orthorhombic TaCu2RbS4 (space group Ama2), missing S atom, in the growth that favours it most by ML-r2SCAN with HSE06 band edges (remark: further charges may be stable) => ΔHf (EF = E_VBM + Eg/2) 2.64 eV
monoclinic SbAsO3 (space group P21/c), N replacing O by ML-HSE06 (remark: further charges may be stable) => (0/−) thermodynamic transition level above the valence band edge 1.30 eV
trigonal Ga12Nb9Ta8Na9N32 (space group P3m1) by ML-r²SCAN => estimated electronic band gap 0.00 eV
FeAg2 (space group P4/nmm) by ML-r²SCAN => enthalpy of formation 0.15 eV per atom